Rough figures, taken from calculations and perturbed at random.

For substitutional Mg on Ge or Si sites at the Si/Si0.75Ge0.25(001) heterointerface (impurity sheet density 0.83×10¹⁴ cm⁻²) (remark: the alloy is an ordered stand-in), approximate DFT (r2SCAN) gives the segregation energy (from the interior of Si) as about -0.3 eV.
Approximate DFT (r2SCAN) | an interstitial copper atom at the interface of In0.5Al0.5As grown on (001)-oriented InP (impurity sheet density 1.43×10¹⁴ cm⁻²) | partition energy (inside In0.5Al0.5As less inside InP) | about 0.01 eV
Applied to a pair made of a Zn vacancy and a substitutional Sn impurity at the In site in GaInO4Zn (P2/m, atomically ordered alloy) (remark: the host may rearrange around Sn_In–v_Zn(+1); Sn_In–v_Zn can rearrange into a lower defect), approximate hybrid DFT (HSE06) gives the metastable transition level above valence band (+1/0) as 1.54 eV.
For the upper bound on the migration barrier (in all three dimensions) for interstitial Be (Be_i) diffusion in α-quartz O2Si (doubly positive), the approximate DFT (r2SCAN) value is 1.2 eV.
We report the approximate DFT (r2SCAN) segregation energy (from the interior of Si) for Ga in place of Ge or Si at the interface of Si0.75Ge0.25 on Si(001) (0.84×10¹⁴ per cm²) (remark: the alloy is an ordered stand-in) as -0.09 eV.
System: Al migration by the interstitial mechanism in HfO2 (Pca21, polar orthorhombic, charge +3) (remark: 1 of the search's elastic bands or relaxations gave no result, which could hide a lower path); functional: approximate DFT (r2SCAN); upper bound on the migration barrier (in all three dimensions): about 3.80 eV.
The approximate DFT (r2SCAN) prediction for the lowest energy found relative to the nearest pair (charge +2, 4.01 Å apart) of a pair made of a substitutional P dopant and a substitutional As dopant in alpha-Ge is -0.5 eV.
With approximate hybrid DFT (HSE06), the segregation energy (from the interior of Ge) for the Ge/Si(001) heterostructure with an interfacial Ge or Si atom replaced by Sn (impurity sheet density 1.69×10¹⁴ cm⁻²) is 0.01 eV.
With approximate hybrid DFT (HSE06), the migration barrier (along [0 0 1]) for interstitial Ar (Ar_i) diffusion in α-quartz GeO2 (net charge 0) is about 0.32 eV.
System: a substitutional N impurity at the O site in bixbyite O3Sc2; functional: approximate PBE0; metastable transition level above valence band (+4/+3): 1.95 eV.
For substitutional Zn on the Al or Ga site at the AlN/GaN(0001) heterointerface (impurity sheet density 2.85×10¹⁴ cm⁻²), the energy relative to the main interface site (in place of Al, in the interior of AlN) at the approximate hybrid DFT (HSE06) level of theory is 0.19 eV.
For the segregation energy at the deepest site of Zn in Ti at 750 K, approximate DFT (r2SCAN) yields about -0.50 eV.
If approximate DFT (r2SCAN) is used for Pd migration by the vacancy mechanism in Ti (P63/mmc, hcp, on Ti's site, paired with a vacancy of Ti), the resulting vacancy formation energy is about 2.36 eV.
The approximate DFT (r2SCAN) number for the transition level above valence band (-2/-3) of Si vacancy in 4H-SiC (P63mc) (remark: v_Si can rearrange into a lower defect) is about 2.16 eV.
Approximate DFT (r2SCAN) puts the binding energy (positive if they attract) (Be_Ga(-1) + Te_Sb(+1) → Be_Ga–Te_Sb(0)) for a pair made of a substitutional Te impurity at the Sb site and a substitutional Be impurity at the Ga site in cubic GaSb at 0.3 eV.
